Machine-learning estimates, not calculations

formula  method  remark  result
Ta-terminated tungsten carbide-type TaN (10−11)/Pd (111) interface  ML-predicted r2SCAN+rVV10  this method has passed no lab check, and failed one on pairs that react  interface separation energy 5 J/m2
FeAl3Si2 (001)/ZrTe3 (001) stack  ML-predicted r2SCAN+rVV10  -  work of separation per unit area 1 J/m2
C2/c Cu6Sn5(001) on Fm-3m CoSi2(110)  ML-predicted r2SCAN+rVV10  -  work of separation per unit area 2.4 J/m2
RuB2 (210)/Ni (111) interface  ML-predicted r2SCAN+rVV10  this method has passed no lab check, and failed one on pairs that react  interface separation energy 4 J/m2
HoRh (110)/Mo3Al2C (110) stack  ML-predicted r2SCAN+rVV10  -  work of separation per unit area 3.4 J/m2
NbP (001)/YB4 (001) stack  ML-predicted r2SCAN+rVV10  -  work of separation per unit area 4.2 J/m2
R-3 Ba2BiSbO6(11-20) on F-43m InP(100)  ML-predicted r2SCAN+rVV10  -  work of separation per unit area 0.7 J/m2
CuAl2 (101)/AlTi4N3 (0001) stack  ML-predicted r2SCAN+rVV10  -  work of separation per unit area 3.9 J/m2